Estimates, from a fitted model

# ML-estimated elastic constant C13 [GPa]; ML-estimated bulk modulus [GPa]; ML-estimated highest optical mode frequency [cm⁻¹]
CrGe3Pt6O15, 139 202 787
CaZn2Pt2F14, 30.1 32.7 633
Gd6Be2GeO13, 92 148 866
C3Cs, 7.9 22.1 2410
Mg2Rh, 47.9 73 311
Ag0.95Au0.05AsSe2, 51 60 212
PO2, 13.1 25.5 1339
Sr2MgIO6, 78 130 763
SeBr5, 6.0 9.2 279
Rh5SiO2, 189 236 600
SnB2Mo5, 178 247 558
F2 (P63/mmc), 2.27 3.87 1116
Sc3GaO6, 120 189 712
Mg9Cd4Te13, 29.1 39.1 265
TbPd2In, 88 106 178
Cd3In7AsS16, 33.9 47.9 385
NaMnInO4, 68 113 683
Ga2SiS, 51 70 425
Ru5GeB2, 206 280 580
Sm8Ge3Au4O24, 101 151 701
Ge0.6Si0.4O2, 31.4 48.4 1066
Mn2.42Sn1.58, 28.4 61 253
LaRh2Si2, 85 120 381